{"compound": "IrSbS", "space_group": "P21/c", "method": "ML-DFT-r2SCAN", "electronic contribution to the dielectric constant from r2SCAN": 14.8}
{"compound": "LiAlSi", "space_group": "F-43m", "method": "ML-DFT-r2SCAN", "electronic part of the relative permittivity (ε_el)": 13.2}
{"compound": "Hg4Cd6Te5S5", "space_group": "P4/mmm", "method": "ML-HSE06+D3", "electronic part of the relative permittivity (ε_el)": 7.67}
{"compound": "Zn8TeSe7O32", "space_group": "Amm2", "method": "ML-r²SCAN+U and HSE06", "electronic part of the relative permittivity (ε_el)": 3.26}
{"compound": "KPF4", "space_group": "P21", "method": "ML-DFT-HSE06", "electronic part of the relative permittivity (ε_el)": 1.94}
{"compound": "Sm2O2CN2", "space_group": "P-3m1", "method": "ML-DFT-HSE06", "electronic part of the relative permittivity (ε_el)": 3.70}
{"compound": "GaAlTe5", "space_group": "Cm", "method": "ML-r²SCAN and r²SCAN+rVV10", "electronic part of the relative permittivity (ε_el)": 12.1}
{"compound": "Cs2SiSe3", "space_group": "R-3m", "method": "ML-DFT-r2SCAN", "electronic part of the relative permittivity (ε_el)": 3.65}
{"compound": "PdGe11O24", "space_group": "P1", "method": "ML-DFT-r2SCAN", "electronic part of the relative permittivity (ε_el)": 4.29}
{"compound": "CaMg4Se5", "space_group": "P3m1", "method": "ML-DFT-r2SCAN", "electronic contribution to the dielectric constant from r2SCAN": 4.30}
{"compound": "PdSr2K2Cl8", "space_group": "P1", "method": "ML-r²SCAN and r²SCAN+rVV10", "electronic part of the relative permittivity (ε_el)": 2.87}
{"compound": "CrMgP2O7", "space_group": "C2", "method": "ML-HSE06, on the structure from r²SCAN+U", "electronic part of the relative permittivity (ε_el)": 2.82}
{"compound": "Sn4O9P2", "space_group": "P-1", "method": "ML-DFT-r2SCAN", "electronic part of the relative permittivity (ε_el)": 3.80}
{"compound": "Ti3Mn2O8", "space_group": "C2/m", "method": "ML-HSE06, on the structure from r²SCAN+U", "electronic part of the relative permittivity (ε_el)": 4.76}
{"compound": "NiAg2SiO4", "space_group": "I-4", "method": "ML-r²SCANh", "electronic part of the relative permittivity (ε_el)": 4.04}
{"compound": "CrNaF6", "space_group": "R-3", "method": "ML-DFT-r2SCAN", "electronic part of the relative permittivity (ε_el)": 2.63}
{"compound": "PdSr2TeO6", "space_group": "C2/m", "method": "ML-DFT-HSE06", "electronic part of the relative permittivity (ε_el)": 4.04}
{"compound": "CaGaO2Br", "space_group": "C2/m", "method": "ML-r²SCAN and HSE06", "electronic part of the relative permittivity (ε_el)": 3.20}
{"compound": "AlInNi2O5", "space_group": "P21", "method": "ML-r²SCAN+U and HSE06", "electronic part of the relative permittivity (ε_el)": 3.93}
{"compound": "MgCd3TeS3", "space_group": "P3m1", "method": "ML-r²SCAN+rVV10 and HSE06", "electronic part of the relative permittivity (ε_el)": 5.41}
{"compound": "AgBF4Cl", "space_group": "P4/nmm", "method": "ML-DFT-r2SCAN", "electronic part of the relative permittivity (ε_el)": 4.44}
{"compound": "Sr5Te4P4Se4", "space_group": "C2/m", "method": "ML-r²SCAN and r²SCAN+rVV10", "electronic part of the relative permittivity (ε_el)": 7.03}
{"compound": "Sc4CuYS8", "space_group": "Cc", "method": "ML-DFT-r2SCAN", "electronic contribution to the dielectric constant from r2SCAN": 7.60}
{"compound": "Pd8CoZn7O16", "space_group": "F222", "method": "ML-r²SCAN and HSE06", "electronic part of the relative permittivity (ε_el)": 5.87}
{"compound": "Au2NiF8", "space_group": "Amm2", "method": "ML-r²SCAN+U and HSE06", "electronic part of the relative permittivity (ε_el)": 2.66}
{"compound": "GaBa3N3", "space_group": "R-3", "method": "ML-DFT-r2SCAN", "electronic part of the relative permittivity (ε_el)": 6.89}
{"compound": "KLuMg6Se2S6", "space_group": "P21/c", "method": "ML-HSE06, on the structure from r²SCAN+rVV10", "high-frequency dielectric constant (HSE06)": 4.32}
{"compound": "TcIn8As7S32", "space_group": "I-4", "method": "ML-DFT-r2SCAN", "electronic contribution to the dielectric constant from r2SCAN": 5.88}
{"compound": "potassium borohydride (KBH4)", "space_group": "Pnma", "method": "ML-DFT-HSE06", "electronic part of the relative permittivity (ε_el)": 2.30}
{"compound": "AlFeK2O4", "space_group": "P-3m1", "method": "ML-DFT-HSE06", "electronic part of the relative permittivity (ε_el)": 3.53}
{"compound": "Sr6BiAlLa6O18", "space_group": "R-3", "method": "ML-DFT-r2SCAN", "electronic part of the relative permittivity (ε_el)": 4.09}
{"compound": "In2SrSe4", "space_group": "Cccm", "method": "ML-r²SCAN and r²SCAN+rVV10", "electronic part of the relative permittivity (ε_el)": 6.09}